Estimated by a model fitted to DFT

According to estimated r²SCAN+rVV10, R$\bar{3}$m KHoS$_2$(0001) covered by P6$_3$/mmc Nb$_2$AlC(0001) (remark: this method failed a lab check: work of separation) has a work of separation of 0.4 J/m².

According to estimated r²SCAN+rVV10, Fm$\bar{3}$m Au(111) covered by I4/mcm CoSn$_2$(101) has a work of separation of 1.8 J/m².

At the estimated r²SCAN+rVV10 level, P4/nmm CaHCl(001) covered by P6$_3$/mcm Hf$_5$Ge$_3$(10$\bar{1}$0) (remark: this method failed a lab check: work of separation) shows a work of separation of 0.6 J/m².

At the estimated r²SCAN+rVV10 level, Pm$\bar{3}$m SrTiO$_3$(100) covered by P6/mmm LaZn$_5$(10$\bar{1}$0) (remark: this method failed a lab check: work of separation) shows a work of separation of 1.7 J/m².

According to estimated r²SCAN+rVV10, Pm-3n Mo3Ga(110) on Fd-3m Lu2Ti2O7(110) (remark: this method failed a lab check: work of separation) has a work of separation of 1.7 J/m².

At the estimated r²SCAN+rVV10 level, R$\bar{3}$m CdCl$_2$(0001) covered by Pm$\bar{3}$m Fe$_4$N(100) (remark: this method failed a lab check: work of separation) shows a work of separation of 0.7 J/m².

According to estimated r²SCAN+rVV10, F$\bar{4}$3m GaAs(100) covered by F$\bar{4}$3m LiAlSi(110) has a work of separation of 1.2 J/m².

According to estimated r²SCAN+rVV10, I-42d AgAlSe2(101) on Pa-3 RuTe2(110) has a work of separation of 0.7 J/m².